Surrogate-model predictions

We ran estimated r2SCAN+rVV10 on Im-3m Ir3Ge7(100) on R32 Ni3Se2(10-11) and found that its work of separation W_sep is 1.69 J/m². We ran estimated r2SCAN+rVV10 on C (111) [Fd-3m] with a TaB (001) [Cmcm] overlayer (remark: this method failed a lab check: work of separation) and found that its work of separation W_sep is 5.91 J/m².